Task: estimate the ML-r2SCAN+rVV10 result for an Ir(111)/VC(001) (rock salt type) stack.
Answer: interfacial separation 1.86 angstrom